Values estimated by a neural network for possibly hypothetical materials:

Compound & Space group & System & Functional & Mean lattice thermal conductivity with one isotope of each element at 300 K by the Boltzmann equation in r2SCAN [W/(m K)] \\
\hline
Cu3Mg2FrGeTe4Se2 & I-42m & temperature: 300 & ML-r²SCAN+rVV10 & 1.33 \\